ML-r2SCAN+rVV10 with HSE06 band edges predicts that Fm-3m SrF2(111) on C2/c BiO2(111) has a valence band offset (SrF$_2$ relative to BiO$_2$) of -2.0 eV.
ML-r2SCAN meta-GGA predicts that the (100) surface of Sc2SiO5 (Pnma) (from the bulk band edges) has an ionization potential (IP) of 7.3 eV.
ML-r2SCAN+rVV10 with HSE06 band edges gives I41/amd Sn(110) on P63mc ZnO(10-10) (remark: this method failed a lab check) an n-type SBH of 0.0 eV.
ML-r2SCAN+rVV10 gives a single La ↔ Y site swap in lanthanum yttrium sulfide (LaYS$_3$) (P2$_1$/m, monoclinic) (charge: 0) an antisite pair formation energy (nearby sites) of 0.5 eV.
an ML model of a dielectric-dependent hybrid + spin-orbit coupling gives the junction between PbTiO$_3$ and PbSnO$_3$, pseudomorphic on Ba$_{0.5}$Sr$_{0.5}$TiO$_3$(001) (remark: this method failed a lab check) a valence band offset (PbTiO$_3$ relative to PbSnO$_3$) of 0.6 eV.
ML-r2SCAN meta-GGA gives a (10-1) slab of Hf$_4$N$_6$Y (C2/m, monoclinic) an adsorption energy E$_{ads}$ of N at the r2SCAN level of 0.2 eV.
ML-r2SCAN0 predicts that Mg4Si3C3O16 (C2/m) (remark: without LO-TO splitting) has a highest Γ-point phonon frequency of 1629 cm⁻¹.
ML-r2SCAN+rVV10 with HSE06 band edges predicts that the spinel-type MgAl$_2$O$_4$(001)/Na(110) interface has an n-type SBH of 1.7 eV.